Estimates for ideal, clean interfaces

Compound	Theory	Remark	Work of separation [J/m²]
P4/nmm LaCuOS(001)/P-4m2 AlInAs₂(100) [zincblende (110)]	surrogate r2SCAN+rVV10	-	1.19
Pnma TiSi(001)/R-3m RbLuO₂(10-14)	surrogate r2SCAN+rVV10	this method failed a lab check: work of separation	1.29
R-3m MoB₂(10-14)/Pm-3m ThRh₃(111)	surrogate r2SCAN+rVV10	-	3.83
Fm-3m Th(111)/P6₃/mmc Ti₂GaN(0001)	surrogate r2SCAN+rVV10	-	3.22
interface between Y(0001) and AlF₃(10−10)	surrogate r2SCAN+rVV10	this method failed a lab check: a work of adhesion's change between two substrates	1.83
P6/mmm ThIr₅(10-10)/P6₃/mmc Pr(0001)	surrogate r2SCAN+rVV10	-	4.1
P6/mmm LaGa2(10-12) on Fm-3m Ir2P(100)	surrogate r2SCAN+rVV10	-	3.89
I4₁/amd Sn(100)/I4/mcm Ni₂B(211)	surrogate r2SCAN+rVV10	-	2.48
P4₁32 Nb₃Al₂C(100)/P-42₁m BaS₃(100)	surrogate r2SCAN+rVV10	this method failed a lab check: work of separation	2.6
Fm-3m TiC(100)/P6₃/mmc K₃Sb(0001)	surrogate r2SCAN+rVV10	this method failed a lab check: work of separation	0.46
P6/mmm TiB₂(0001)/Fm-3m Cu(110)	surrogate r2SCAN+rVV10	-	4.28
Al(111) on TaN(10−11) (ε-TaN structure)	surrogate r2SCAN+rVV10	this method has passed no lab check, and failed one on pairs that react	2.51
P-3m1 Ta₂C(10-10)/Cmcm Nb₂B₃(010)	surrogate r2SCAN+rVV10	-	5.47
Pm-3m TmMg(110)/P-3m1 CaMg₂As₂(0001)	surrogate r2SCAN+rVV10	this method failed a lab check: work of separation	1.27
Pm-3n Nb₃Au(100)/P2₁ HfZrO₄(001) [ferroelectric hafnia (100)]	surrogate r2SCAN+rVV10	this method failed a lab check: work of separation	2.7
Pm-3m SrTl(111)/Pnma LaInO₃(110)	surrogate r2SCAN+rVV10	this method failed a lab check: work of separation	1.85
Pm-3m SrHg(111)/Fm-3m YH₂(111)	surrogate r2SCAN+rVV10	-	1.01
P63/mmc Ta4AlC3(0001) on P63/mmc Nb2GaC(0001)	surrogate r2SCAN+rVV10	-	5.95
P6₃/mmc ZrNi₃(10-10)/Fm-3m Cu(110)	surrogate r2SCAN+rVV10	-	3.75
C2/m TaTe₂(20-1)/P-6m2 ZrTe(10-11)	surrogate r2SCAN+rVV10	-	1.26
Fm-3m Ir(100)/F-43m SiC(100)	surrogate r2SCAN+rVV10	this method failed a lab check: work of separation	6.4
P6/mmm TiB₂(0001)/R-3m KTbS₂(0001)	surrogate r2SCAN+rVV10	this method failed a lab check: work of separation	0.8
Fd-3m MgCu₂(111)/Fd-3m SrPd₂(111)	surrogate r2SCAN+rVV10	-	2.2
P4/mbm Hf₃Si₂(110)/P4/nmm LaOF(100)	surrogate r2SCAN+rVV10	this method failed a lab check: work of separation	1.61